Surrogate-model predictions

4H-SiC [P63mc], nearest-neighbor pair of a V_C vacancy and a chlorine atom occupying a silicon site by ML-predicted HSE06 → binding energy at E_F = mid-gap 3.34 eV
ferroelectric orthorhombic HfO2, first-neighbour pair formed by a single Br atom replacing O and the V_Hf defect by ML-estimated HSE06 → binding energy (positive if they attract) (between neutral defects) 6.69 eV
diamond, Pd_i in the +2 charge state by ML-estimated r2SCAN → migration energy 3.24 eV
GaN [P63mc], zirconium migration by the interstitial mechanism, wurtzite, charge +2 by ML-HSE06 → kinetic barrier to long-range diffusion 1.79 eV
tetragonal ZrO2, Ru interstitial [+3] by ML-estimated HSE06 → rate-limiting migration barrier 2.72 eV
Si, vacancy-assisted As on Si sites (with V_Si) in the +1 charge state, diamond-cubic by ML-predicted r2SCAN → diffusion barrier 1.07 eV
rutile GeO2 [P42/mnm], 1NN complex of substitutional Si on the O site with substitutional In on the Ge site by estimated HSE06 → Fermi-level-dependent binding energy at the conduction band's bottom -0.44 eV
low quartz (SiO2), extra F atom between lattice sites and the Br_O substitutional defect on neighbouring sites by estimated HSE06 → equilibrium binding energy at the valence band's top -0.07 eV
ZnTe [F-43m], one Cl atom in place of a host Te atom and the Ga-on-Zn substitution side by side by surrogate HSE06 → binding energy evaluated at mid-gap -0.11 eV
AlN, interstitial Mn atom with charge +3, wurtzite by ML-estimated r2SCAN → diffusion barrier 2.21 eV
β-Ga2O3, W in interstitial configuration with charge 0 by surrogate r2SCAN → migration barrier 1.19 eV
rutile SnO2 [P42/mnm], Li at an interstitial site as a nearest neighbour of a single Si atom replacing Sn by ML-estimated HSE06 → energy released by the reaction Si_Sn(0) + Li_i(+1) → Si_Sn–Li_i(+1) 0.35 eV
wurtzite ZnO, C on Zn's site next to Ga on Zn's site by ML-estimated HSE06 (remark: shallow levels aren't counted) → ε(+3/+1) − E_V 1.82 eV
rhombohedral perovskite LaAlO3, complex of the Sr_Al substitutional defect and a single F interstitial at nearest-neighbour separation by estimated HSE06 (remark: shallow levels aren't counted) → ε(+1/0) − E_V 0.53 eV
crystalline InGaZnO4, with Ga and Zn ordered in rows, complex of K at a Zn site and Te on the O site by ML-predicted HSE06 → binding energy (positive if they attract) (Fermi level at mid-gap) 0.82 eV
zinc-blende ZnSe, interstitially diffusing Br in charge state +1 by estimated HSE06 → migration energy 0.83 eV
cubic GaP, Be on Ga's site next to a vacancy of Ga by ML-estimated HSE06 (remark: shallow levels aren't counted) → (-2/-3) level measured from the valence band maximum 1.08 eV
hexagonal La2O3, Cu_La-Si_O pair by ML-HSE06 (remark: shallow levels aren't counted) → (-3/-4) level measured from the valence band maximum 4.13 eV
cubic Y2O3, S substituting for O paired with B substituting for Y at nearest-neighbour distance by ML-HSE06 → binding energy of the complex formed via B_Y(-2) + S_O(0) → B_Y–S_O(-2) 1.57 eV
bulk hexagonal BN, Fe on B's site next to Ge on B's site by ML-predicted HSE06 → binding energy associated with Fe_B(-1) + Ge_B(-1) → Fe_B–Ge_B(-2) -0.04 eV
Hf0.5Zr0.5O2 in hafnia's polar orthorhombic form, with Hf and Zr in alternate (001) planes, nearest-neighbor pair of Se substituting for O and Sc in place of one Hf atom by surrogate HSE06 → complex binding energy with E_F at the conduction band's bottom 0.09 eV
Cu2O, Fe(i), q = +2, cuprite by ML-r2SCAN → long-range migration barrier 0.64 eV
Sc2O3 [Ia-3], germanium migration by the interstitial mechanism, bixbyite, charge -2 by ML-predicted r2SCAN → kinetic barrier to long-range diffusion 1.49 eV
fluorite CaF2, Te on F's site next to Zr on Ca's site by surrogate HSE06 (remark: shallow levels aren't counted) → ε(+2/+1) above the valence band maximum 3.11 eV
bixbyite In2O3, B on In's site next to interstitial F by estimated HSE06 (remark: shallow levels aren't counted) → +1/0 ionization level above the VBM 0.65 eV
rutile TiO2 [P42/mnm], complex of a C_O substitution and Na replacing a Ti atom by surrogate HSE06 (remark: shallow levels aren't counted) → transition level above valence band (-1/-2) 2.87 eV
CoSi2 [Fm-3m], C(Co) diffusing via V(Co), fluorite-type by estimated r2SCAN → activation energy for migration 3.18 eV